Formula & Space group & Functional & Valence spin splitting coefficient α [eV Å] \\
\hline
CsKAgBr2Cl & Cm & ML-r2SCAN with spin–orbit coupling & 0.097 \\
Ba2 K3 Pa1 Se6 & C2/m, monoclinic & ML-r2SCAN with spin–orbit coupling & 0.000 \\
Br4 K1 Na2 Tl1 & Cmcm, orthorhombic & ML-r2SCAN with spin–orbit coupling & 0.000 \\
Ag1 Cl3 F9 I4 Zn1 & C2/c, monoclinic & ML-r2SCAN with spin–orbit coupling & 0.000 \\
LiGaPo2 & I-42d & ML-r2SCAN with spin–orbit coupling & 0.420 \\
C$_{20}$H$_{12}$AuFO$_2$S & P$\bar{1}$, triclinic & ML-r2SCAN with spin–orbit coupling & 0.000 \\
K2Tc3Se6 & C2/c & ML-r2SCAN with spin–orbit coupling & 0.000 \\
O7 Se1 Sr2 W2 & P2$_1$/c, monoclinic & ML-r2SCAN with spin–orbit coupling & 0.000 \\
B1 La1 Se3 Sr1 & C2/c, monoclinic & ML-r2SCAN with spin–orbit coupling & 0.000 \\
Mg2 O7 Ta2 & P$\bar{1}$, triclinic & ML-r2SCAN with spin–orbit coupling & 0.000 \\
La8 Mo4 O33 Ta3 Y1 & P$\bar{1}$, triclinic & ML-r2SCAN with spin–orbit coupling & 0.000 \\
O8 Sn1 Sr1 Ta2 & P$\bar{3}$, trigonal & ML-r2SCAN with spin–orbit coupling & 0.000 \\
Br5 Cs1 Mg2 & Immm, orthorhombic & ML-r2SCAN with spin–orbit coupling & 0.000 \\
Be2 F8 K2 Mg1 & P4/mcc, tetragonal & ML-r2SCAN with spin–orbit coupling & 0.000 \\
O6 Th1 Zr2 & P$\bar{3}$1m, trigonal & ML-r2SCAN with spin–orbit coupling & 0.000 \\
In1 N6 Ta3 & Ibca, orthorhombic & ML-r2SCAN with spin–orbit coupling & 0.000 \\